According to ML-r2SCAN meta-GGA, F and O on each other's sites in Cr2(PO4)F (C2/c) (charge: 0) has an energy cost of swapping two nearby atoms of 1.31 eV.

According to ML-r2SCAN meta-GGA, the (211) face of Pd3NdO4 (Pm-3n) has a meta-GGA (r2SCAN) adsorption energy for *O of 1.32 eV.

According to ML-r2SCAN+rVV10, Ta(110) on Ta-ended TaB2(0001) (aluminium diboride structure) (remark: this method failed a lab check) has a work of separation W_sep of 5.68 J m-2.

At the ML-r2SCAN+rVV10 level, the BaZrN2(001) [P4/nmm]/Sr2ZnN2(001) [I4/mmm] interface (remark: this method failed a lab check) shows a work of separation W_sep of 1.24 J m-2.